## Ca2La5Ni4RuO16 (P-1, #2)
ML-r2SCAN+U results
Poisson's ratio ν: 0.31

## Rh3Tl2Ni2 (R-3m, #166)
ML-r²SCAN results
Poisson's ratio ν: 0.35

## CaPtAu4 (R3m, #160)
ML-r²SCAN results
Poisson's ratio ν: 0.36

## Ca6Ta5 (Immm, #71)
ML-r²SCAN results
Poisson's ratio ν: 0.27

## Mn2Pt9Sn (P4/mmm, #123)
ML-r²SCAN results
Poisson's ratio ν: 0.34

## Mn2MgO6 (P-31m, #162)
ML-r2SCAN+U results
Poisson's ratio ν: 0.31

## ZrNbGe (P4/nmm, #129)
ML-r²SCAN results
Poisson's ratio ν: 0.32

## PrSmMn2GeS7 (P-1, #2)
ML-r2SCAN+rVV10 results
Poisson's ratio ν: 0.29

## Zr3Ir2SiGa3 (P-62m, #189)
ML-r²SCAN results
Poisson's ratio ν: 0.31

## MgYIrGe2 (C2/m, #12)
ML-r²SCAN results
Poisson's ratio ν: 0.28

## MgGaAlTeSe3 (P1, #1)
ML-r2SCAN+rVV10 results
Poisson's ratio ν: 0.28

## ordered BaSe0.8Te0.2 (P-42m, #111)
ML-r2SCAN+rVV10 results
Poisson's ratio ν: 0.26

## Nb2MnGe6 (C222, #21)
ML-r²SCAN results
Poisson's ratio ν: 0.19

## Dy3Mn2Si3 (Cmcm, #63)
ML-r²SCAN results
Poisson's ratio ν: 0.20

## Sr3Sc3Zn4Pd6Au2 (P-3m1)
ML-r²SCAN results
Poisson's ratio ν: 0.38

## CaBi2SiO6 (Cc, #9)
ML-r²SCAN results
Poisson's ratio ν: 0.27

## NaScGeS3 (Cmcm, #63)
ML-r²SCAN results
Poisson's ratio ν: 0.25

## SrPd2InAs (P4/nmm, #129)
ML-r²SCAN results
Poisson's ratio ν: 0.36

## Y8Al24SiIr5 (P6mm, #183)
ML-r²SCAN results
Poisson's ratio ν: 0.22

## LaMn4Ge6 (I-42m)
ML-r²SCAN results
Poisson's ratio ν: 0.23

## Te2Rh3Co3 (Pmmm, #47)
ML-r²SCAN results
Poisson's ratio ν: 0.30

## In3V5 (Pmm2)
ML-r²SCAN results
Poisson's ratio ν: 0.25

## Y6Zn23C (Fm-3m, #225)
ML-r²SCAN results
Poisson's ratio ν: 0.26

## MgFe4CuSi (P21/c, #14)
ML-r²SCAN results
Poisson's ratio ν: 0.29

## Cu8Pd7AuS32 (P63/mmc)
ML-r2SCAN+rVV10 results
Poisson's ratio ν: 0.32

## MgNi3Al2 (Pmc21)
ML-r²SCAN results
Poisson's ratio ν: 0.31

## Sr2AgZn3As4 (P-4m2)
ML-r²SCAN results
Poisson's ratio ν: 0.31

## Sc2SiSe (Cmcm, #63)
ML-r²SCAN results
Poisson's ratio ν: 0.23

## Hg3Ta2(SO4)F10 (Fdd2, #43)
ML-r2SCAN+rVV10 results
Poisson's ratio ν: 0.34

## Ca4MgSi2N6 (Fddd, #70)
ML-r²SCAN results
Poisson's ratio ν: 0.28

## V3TiFe8 (R3m, #160)
ML-r²SCAN results
Poisson's ratio ν: 0.24

## Ti5Cu3C (P63/mcm, #193)
ML-r²SCAN results
Poisson's ratio ν: 0.31